# Properties predicted by machine learning for real and hypothetical materials

Compound & Space group & System & Method & Remark & Result \\
\hline
Cu2MgCr4O8 & R-3m & - & ML-r2SCAN and HSE06 & - & ε(0) 9.4 \\
amorphous B48Mg52 at 2.735 g/cm³ & - & - & ML-r2SCAN+rVV10 & a learned potential made the glass & formation energy per atom (E$_{form}$) 0.21 eV per atom \\
P$_{15}$S$_{2}$ & P1, #1 & - & ML-HSE06 & - & estimated bandgap energy 0.97 eV \\
C$_{5}$V$_{4}$Zr$_{2}$ & C2/m, #12 & - & ML-r2SCAN & - & shear modulus 159 GPa \\
Ba2Sc9Fe6Co3C & Imm2 & - & ML-PBEsol & - & estimated bandgap energy 0.00 eV \\
Ba3ZnNb2O9 & P-3m1 & N on O's site, in the growth that favours it most & ML-r2SCAN with HSE06 band edges & further charges may be stable & formation energy ΔE$_{f}$ with the Fermi level at the center of the bandgap 1.88 eV \\
silver vanadium oxide (Ag$_{2}$V$_{4}$O$_{11}$) & C2/m, #12 & C at the O position (C$_\text{O}$) & ML-r2SCAN with HSE06 band edges & further charges may be stable & ε(+/0) − E$_{v}$ 1.37 eV \\
Cu$_{3}$In$_{3}$Pd & P-3m1, #164 & - & ML-PBEsol & - & shear modulus 36.0 GPa \\
GaMg$_{2}$Pt$_{5}$ & Pbam, #55 & Ga_Mg–Mg_Ga double antisite, charge: 0 & ML-r2SCAN & - & formation energy of a close antisite pair 0.92 eV \\
N$_{3}$TaTi & R3c, #161 & - & ML-r2SCAN & - & shear modulus 101 GPa \\
(0001) rhombohedral yttrium oxide chloride surface & - & - & an ML model of the study of adsorption in HSE06 (starting from r2SCAN's structures) & - & E$_{ads}$ of H$_{2}$O (HSE06) -0.33 eV \\
glassy Ge$_{13}$Sb$_{9}$Se$_{59}$Te$_{19}$ & - & - & ML-r2SCAN+rVV10 & a learned potential made the glass & E-modulus 16.1 GPa \\